Estimates, from a fitted model

For each compound: ML-estimated thermal conductivity [W/(m K)]; ML-estimated bulk modulus [GPa]
Cs3Bi2Br6Cl3 (P-3m1) = 0.22, 13.2
Co₅N₃Sc (Pnma, no. 62) = 4.4, 221
LaO₃Sb = 2.2, 75
K3SbO4 = 2.3, 42.3
Gd₃O₇Ta (Fm-3m, no. 225) = 1.2, 144
Cu3NbS3.75Se0.25 = 3.3, 43.9
silver monohydride = 3.5, 55
CoSb2Se4 = 1.1, 31.7
Na₂Se₄SnZn = 0.9, 25.6
Cd₀.₅₉₃₆Ni₀.₃₉₅₈As₀.₀₂₂₂Te₀.₉₈₈₄ (P6₃mc, no. 186) = 0.9, 47.8
BaCdGe₂O₈Tc = 1.6, 83
Ca₃GaSb₃ = 1.5, 41.3
AsGa₀.₄₃In₀.₅₇ = 8, 64
ordered Mg₂Sn₀.₇₅Si₀.₂₅ = 3.8, 44.9
In₀.₈₃Al₀.₁₇N = 22, 142
KS₈TmW₂ = 1.5, 28.0
AsO₃Tl₃ = 0.77, 25.5
CrS₃Si (R-3, no. 148) = 2.8, 42.2
Ag₃Al₂HgS₁₀Tm₃ = 0.66, 66
Ag₁₂Bi₄S₁₃ = 0.28, 33.1
CoErHgP₂ = 11, 98
NiO₄Tl₂ = 2.6, 147
Cr₀.₆₄CoNi₀.₃₆Sb = 10, 129
Cr₇O₁₀ = 15, 233
ZnCr1.2Sn0.8S4 = 1.5, 70
B₃ErO₁₀Sr₄ (Cm, no. 8) = 1.6, 84
Si₃N₃.₃₃₉P₀.₃₇₁O₀.₂₂ (Fd-3m, no. 227) = 18, 227
Ga2Co = 35, 128
Zn₀.₇₂Hg₀.₂₈Te = 1.6, 46.8
Ba₀.₀₄₉₁Ca₁.₀₀₄Mg₀.₉₃₂₉Mn₀.₀₀₃Fe₀.₀₁₁C₂O₆ = 4.9, 97
AgRbSe = 0.9, 28.1
Ta0.3664Zr0.5496B2 (P6/mmm) = 100, 257